Approximate values: calculated results with some random noise added.

The approximate HSE value of the binding energy (positive if they attract) (between neutral defects) for a magnesium–chlorine defect pair (Mg_Al–Cl_O) in α-aluminum(III) oxide is about 7.96 eV.
As for a vacancy–chlorine defect pair (V_S–Cl_S) in 2H-tungsten(IV) sulfide (P63/mmc, no. 194), the binding energy (positive if they attract) (between neutral defects) with approximate HSE comes out at about 0.9 eV.
Note that the approximate HSE binding energy (positive if they attract) (between neutral defects) for B on Si's site next to P on Si's site in α-quartz SiO2 (P3221) is 5.23 eV.
Approximate HSE puts the binding energy (positive if they attract) (between neutral defects) for a germanium–bismuth defect pair (Ge_Si–Bi_Si) in elemental silicon (Si) at about -0.43 eV.
Approximate HSE binding energy (positive if they attract) (between neutral defects) for a sodium–boron defect pair (Na_i–B_Si) in quartz (silicon(IV) oxide) (P3221, no. 154): 7.28 eV.
Result for a hydrogen–hydrogen defect pair (H_i–H_i) in gallium monophosphide (GaP), approximate HSE level, binding energy (positive if they attract) (between neutral defects): about 3.34 eV.
Going by approximate HSE, the binding energy (positive if they attract) (between neutral defects) for a nitrogen–aluminum defect pair (N_O–Al_Ga) in indium gallium zinc oxide (InGaZnO4) (P2/m, no. 10, ordered arrangement of the alloy atoms) should be about -0.35 eV.
Property: binding energy (positive if they attract) (between neutral defects); system: a hydrogen–tantalum defect pair (H_i–Ta_Hf) in ordered Hf0.5Zr0.5O2 (Pc, no. 7, ordered arrangement of the alloy atoms); approximate HSE value: about 2.5 eV.
The approximate HSE binding energy (positive if they attract) (between neutral defects) for a strontium–fluorine defect pair (Sr_Hf–F_O) in monoclinic hafnium(IV) oxide (P21/c, no. 14) (remark: the host may rearrange around Sr_Hf(0)) is 5.04 eV.
Property: binding energy (positive if they attract) (between neutral defects); system: a hydrogen–vacancy defect pair (H_i–V_Mo) in 2H-moly disulfide; approximate HSE value: 2.0 eV.
At the approximate HSE level, the binding energy (positive if they attract) (between neutral defects) for C on N's site next to O on N's site in h-BN (P63/mmc) is about 4.07 eV.
According to approximate HSE, the binding energy (positive if they attract) (between neutral defects) for O on N's site next to O on N's site in BN (F-43m) equals 1.81 eV.
The approximate HSE prediction for the binding energy (positive if they attract) (between neutral defects) of a magnesium–carbon defect pair (Mg_Si–C_Si) in α-quartz silicon(IV) oxide (P3221, no. 154) (remark: C_Si–Mg_Si can rearrange into a lower defect; the host may rearrange around Mg_Si(0)) is 2.2 eV.
